A fitted model's guesses for materials that may not exist

ML-HSE06 predicts that the (102) surface of C2H3N3S [P21/c] (from the bulk band edges) has a valence band maximum below the vacuum level of 6.71 eV.

ML-r2SCAN predicts that Co3Si6Pd [Pnna] has an enthalpy of formation of -0.33 eV per atom.

ML-r2SCAN predicts that Y2Pd2In [P4/mbm] has an unscreened plasma frequency of 3.91 eV.

ML-r2SCAN+rVV10 with HSE06 band edges predicts that CuAu(101) on LaScO3(010) (orthorhombic perovskite structure) has an electron Schottky barrier of 3.55 eV.

ML-r2SCAN gives Fr2KSn2F7 [C2/m] a hole effective mass of 1.53 mₑ.

ML-r2SCAN gives Pt7V(111) surface [Fm-3m] a specific surface energy of 1.72 J/m2.

an ML model of the study of a defect (r2SCAN, against HSE06's band edges) gives a manganese atom occupying an aluminum lattice site in ordered Ga0.25Al0.75N [Pm] (remark: further charges may be stable) a mid-gap defect formation energy in the most favourable chemical-potential limit of 1.49 eV.

ML-HSE06 on a learned potential's paths gives Ba migration by the vacancy mechanism in BaCu2O4 [Fmm2] (charge: 2, path: the easiest) a migration energy ΔEm of 1.61 eV.

ML-r2SCAN predicts that Y5N6 [P63/mcm] has a room-temperature resistivity of 135 μΩ cm.

an ML model of a learned potential predicts that melt-quenched amorphous Al–Ga–S (11 at.% Al, 9 at.% Ga and 80 at.% S) has a mass density of 2.25 g/cm^3.

ML-B3LYP gives BaUTaO6 [P-31c] an electronic dielectric constant of 3.55.

ML-r2SCAN+U predicts that a neutral barium vacancy defect in Ba2CaMnO6 [C2/c] (under barium-rich conditions) has an E_f of 8.84 eV.